Machine-learning estimates, not calculations

With ML-predicted HSE06, we obtain for a single Ti atom replacing Si with one Ti atom in place of a host C atom as its nearest neighbour in 3C-SiC a binding energy of the complex formed via Ti_C(+2) + Ti_Si(0) → Ti_C–Ti_Si(+2) of 0.7 eV.